Estimates, from a fitted model

# ML-estimated refractive index; ML-estimated static dielectric constant
Gd0.98Ho0.02GaO3: 2.07, 19.5
H8PtN2F6: 1.53, 4.99
K0.8Cs0.2Cl: 1.50, 5.0
PbTiSe3: 3.64, 49.7
Tl2GeF6: 1.61, 14.1
CdSiN2: 2.27, 10.8
Tl3Ga3Sn4Se7S3: 3.15, 29.1
Al0.64B0.36N: 2.08, 9.3